A fitted model's guesses

crystal; space group; system; method; direction-averaged surface stress (tensile positive) [N/m]
HfCl; Cmcm, orthorhombic; (021) surface plane; ML-DFT-r2SCAN; 0.48
Hf2Zn; Fm-3m, cubic; (110) surface plane; ML-DFT-r2SCAN; 2.01